{"compound": "monolayer ZrS3 on Au(111)", "method": "ML-r²SCAN+rVV10", "unrelaxed work of separation [J/m²]": 0.5}
{"compound": "iridium oxide (110) contact to 1L-SnSe2", "method": "ML-r²SCAN+rVV10", "unrelaxed work of separation [J/m²]": 0.7}
{"compound": "monolayer Bi2Te3 on graphite", "method": "ML-r²SCAN+rVV10", "unrelaxed work of separation [J/m²]": 0.3}
{"compound": "gallium(010) contact to 1L-Sb2Te3", "method": "ML-r²SCAN+rVV10", "unrelaxed work of separation [J/m²]": 0.8}
{"compound": "lead(100) contact to 1L-HfS2", "method": "ML-r²SCAN+rVV10", "unrelaxed work of separation [J/m²]": 0.4}
{"compound": "nickel monoaluminide (110) contact to 1L-Bi2Se3", "method": "ML-r²SCAN+rVV10", "unrelaxed work of separation [J/m²]": 1.6}
{"compound": "monolayer MoSSe (Se side down) on TiS2", "method": "ML-r²SCAN+rVV10", "unrelaxed work of separation [J/m²]": 0.3}
{"compound": "tantalum nitride (110) contact to 1L-Bi2Se3", "method": "ML-r²SCAN+rVV10", "unrelaxed work of separation [J/m²]": 4.5}
{"compound": "iridium(111) contact to 1L-BiOBr", "method": "ML-r²SCAN+rVV10", "unrelaxed work of separation [J/m²]": 0.4}
{"compound": "iridium(111) contact to 1L-phosphorene", "method": "ML-r²SCAN+rVV10", "unrelaxed work of separation [J/m²]": 3.4}
{"compound": "silver(110) contact to 1L-SnSe", "method": "ML-r²SCAN+rVV10", "unrelaxed work of separation [J/m²]": 0.9}
{"compound": "molybdenum disilicide (110) contact to 1L-SnO", "method": "ML-r²SCAN+rVV10", "unrelaxed work of separation [J/m²]": 1.3}